Machine-learning estimates, not calculations

Calculations on hexagonal scandium diboride (0001) on B2 HoMg(100) with estimated r2SCAN+rVV10 yield a work of separation of 4.3 J m⁻².
With estimated r2SCAN+rVV10, we obtain for C2/m Ta2Te3(20-1) on I222 Ag2BaSnS4(010) (remark: this method failed a lab check: work of separation) a work of separation of 0.3 J m⁻².
With estimated r2SCAN+rVV10, we obtain for monoclinic titanium monoxide (20-1) on fcc aluminum(100) a work of separation of 1.9 J m⁻².
With estimated r2SCAN+rVV10, we obtain for AlB2-type ytterbium disilicide (10-11) on orthorhombic SrNbO3(100) a work of separation of 1.8 J m⁻².
With estimated r2SCAN+rVV10, we obtain for monoclinic Ni5Ge3(100) on tetragonal yttrium phosphate (100) (remark: this method failed a lab check: work of separation) a work of separation of 0.9 J m⁻².
Calculations on trigonal hafnium disulfide (0001) on cubic cesium hexafluorogermanate (111) with estimated r2SCAN+rVV10 yield a work of separation of 0.2 J m⁻².
With estimated r2SCAN+rVV10, we obtain for the interface between indium(101) and divanadium carbide (111) (remark: this method has passed no lab check, and failed one on pairs that react) a work of separation of 2.5 J m⁻².
Calculations on Pm-3m TbMg(110) on Pnma SnS(100) with estimated r2SCAN+rVV10 (remark: this method failed a lab check: work of separation) yield a work of separation of 1.6 J m⁻².